Estimated by a model fitted to DFT

Calculations on the (Ni_{i}–V_{Si}) defect complex in disilicon dinitride oxide (Cmc21, orthorhombic) with ML-estimated DFT-HSE06 yield a binding energy for neutral pair from neutral constituents (positive = bound) of 4.08 eV.
With surrogate DFT-HSE06, we obtain for the (V_{Mg}–Y_{Mg}) defect complex in rock-salt magnesium monoxide a binding energy for neutral pair from neutral constituents (positive = bound) of 6.51 eV.